# Neural-network predictions (not simulated directly)

compound; space group; theory; result
Zr₃AuMg; P2₁/m; ML-DFT-r2SCAN; ε2^inter(3 eV) 14
Li2Nb3Se2ICl12; P-1; ML-r²SCAN shifted to the HSE06 gap with spin–orbit coupling; photon energy hν at the 10 per micron onset of direct absorption 2.4 eV